# Machine-learning estimates for possibly hypothetical materials (not first-principles results)

We ran ML-HSE06 hybrid DFT on a Ta2Co2AgCl3F12(100) slab (P-1, no. 2) (from the bulk band edges) and found that its ionization potential is 7.9 eV.
When P(Te) in CuGaTeSe (I2_12_12_1, no. 24) is calculated with an ML model of the study of a defect (r²SCAN+rVV10, against HSE06's band edges) (remark: further charges may be stable), the defect formation energy at mid-gap under the most favorable growth conditions is 0.3 eV.
We ran an ML model of a dielectric-dependent hybrid + spin-orbit coupling on the interface of K0.5Na0.5Ta0.25Nb0.75O3 with BaTiO3 (substrate: La0.5Bi0.5Al0.5Sc0.5O3(001)) (remark: this method failed a lab check) and found that its valence-band offset (K0.5Na0.5Ta0.25Nb0.75O3 minus BaTiO3) is -0.3 eV.
We ran an ML model of the study of adsorption in HSE06+D4 (starting from r²SCAN+U's structures) on the (10-17) surface of La2PtSe (R-3m) and found that its CO adsorption energy (HSE06+D4) is -1.5 eV.
We ran ML-r2SCAN meta-GGA on a niobium tetrachloride(201) slab (C2/m, no. 12) and found that its ionization potential is 6.7 eV.
We ran ML-r²SCAN+rVV10 on neutral V(O) in In2SiRuW2O12 (P-31m, no. 162) (oxygen chemical potential at its upper limit) and found that its E_f is 4.4 eV.
When NH4CsBr2 (P2_1/m, no. 11) is calculated with ML-HSE06 hybrid DFT, the predicted E_gap is 5.4 eV.
When the (150) surface of Li4CdS3 (Cmcm) (from the bulk band edges) is calculated with ML-HSE06 hybrid DFT, the ionization potential is 5.7 eV.